These calculated values have been blurred a little, so none is exact

| Formula | Space group | Case | Functional | Result |
|---|---|---|---|---|
| ordered Hf0.5Zr0.5O2 | No. 7 | substitutional C on the O site complexed with substitutional F on the O site (C_O–F_O), ordered alloy | approximate HSE06 hybrid DFT | ε(-1/-2) − Ev 5.8 eV |
| gallium nitride | - | substitutional As on the N site complexed with substitutional As on the N site (As_N–As_N) | approximate HSE06 hybrid DFT | ε(+1/0) − Ev 1.13 eV |